Using cubic CuS0.92Te0.08 (space group F-43m, cubic)? Its ML-estimated temperature of fusion is 1170 K.

Subject: Pt2B ML-estimated T_m
Hi, the value is 1378 K.